{"formula": "Pd₇Ag₂", "sg": "I4/mmm", "xc": "ML-r²SCAN", "Drude plasma frequency [eV]": 5.37}
{"formula": "Zr15Cu5Si4Ni2", "sg": "P21/m", "xc": "ML-r²SCAN", "Drude plasma frequency [eV]": 1.92}